Output of a DFT surrogate (not simulated directly):

ML-r2SCAN predicts that the (001) facet of Bi<sub>2</sub>Cd<sub>2</sub>LiNa<sub>3</sub>O (space group P4/mmm) has a surface energy σ of 0.32 J/m².

ML-r2SCAN gives crystalline Al<sub>3</sub>Mo in contact with amorphous Al<sub>2</sub>O<sub>3</sub> (remark: a learned potential made the glass; this method failed a lab check) an effective workfunction Φ<sub>eff</sub> of 3.78 eV.

ML-r2SCAN+rVV10 with HSE06 band edges predicts that Ba<sub>4</sub>Sb<sub>2</sub>O(001) with a Sr<sub>3</sub>P<sub>2</sub>O<sub>8</sub>(01-15) overlayer has a VBM of the film relative to the substrate of -4.50 eV.

an ML model of a dielectric-dependent hybrid + SOC gives β-Al1.25Ga0.75O3/β-Al1.5Ga0.5O3 on β-Al0.75Ga1.25O3(−201) (remark: this method failed a lab check) a CBM of the second layer relative to the first layer of 0.18 eV.

ML-r2SCAN+U predicts that the (100) facet of MgNi<sub>3</sub>O<sub>4</sub> (space group Pm-3m) has a surface energy σ of 1.14 J/m².

ML-HSE06 + SOC gives the junction between Si and Si<sub>0.96875</sub>Ge<sub>0.03125</sub>, pseudomorphic on Si<sub>0.25</sub>Ge<sub>0.75</sub>(001) (remark: this method failed a lab check) a VBM of the first layer relative to the second layer of -0.02 eV.

ML-r2SCAN predicts that CaInSrZn (space group F-43m) has a shear modulus of elasticity of 19.9 GPa.

ML-RPBE predicts that the (001) facet of FeK<sub>6</sub>S<sub>12</sub>Sb<sub>5</sub> (space group C2) has a DFT (RPBE) adsorption energy for S* of 0.46 eV.

ML-HSE06 predicts that Ba2SrLa8Si9Bi4O39 (space group P21/m) has a predicted VBM–CBM gap of 4.85 eV.

ML-r2SCAN and PBEsol predicts that Gd<sub>4</sub>O<sub>11</sub>Sc<sub>4</sub> (space group Pm) has an ε<sub>s</sub> of 28.8.

ML-HSE06 gives a Si substitutional on P (Si<sub>P</sub>) in P<sub>2</sub>Sb (space group Pbam) (remark: further charges may be stable) a (0/-1) charge transition level above the VBM of 0.20 eV.

ML-HSE06 + SOC gives the junction between GaAs<sub>0.6875</sub>P<sub>0.3125</sub> and AlAs<sub>0.9375</sub>Sb<sub>0.0625</sub>, pseudomorphic on GaAs(001) (remark: this method failed a lab check) a CBM of the second layer relative to the first layer of -0.11 eV.